Machine-learning estimates for materials that may not exist:

[ML-r²SCAN] Yb/c-BN(110) stack: interfacial energy σ = 2.48 J m⁻²
[ML-r²SCAN with hybrid band edges] 4H-SiC channel with an amorphous CaHfO₃ dielectric (remark: a learned potential made the glass; this method failed a lab check): barrier height for electrons going from 4H-SiC to CaHfO₃ = 0.29 eV
[ML-r²SCAN+rVV10] non-crystalline B₂₆Hf₇.₂Si₄.₅O₆₂.₃ (remark: a learned potential made the glass): ΔEf = -2.82 eV per atom
[ML-r²SCAN+D4] tetragonal La₂Be₂GeO₇ (space group P-42₁m, #113): isotope-pure κph at T = 300 K, averaged over directions (BTE, r2SCAN) = 7.4 W/(m·K)
[ML-r²SCAN] amorphous Si53Al45Ti2 oxynitride with 20% N (remark: a learned potential made the glass): formation energy E_f = -2.58 eV per atom
[ML-r²SCAN with HSE06's shift] non-crystalline Al₄₄.₈Y₁.₉O₂₀.₃N₃₃.₁ (remark: a learned potential made the glass; this method failed a lab check): estimated Tauc gap = 4.04 eV
[ML-r²SCAN] HCo24Ge26 (space group Pm): incompressibility = 157 GPa
[ML-r²SCAN with hybrid band edges] amorphous Ta2Sn2O9 on InP (remark: a learned potential made the glass; this method failed a lab check): barrier height for electrons going from InP to Ta₂Sn₂O₉ = 1.06 eV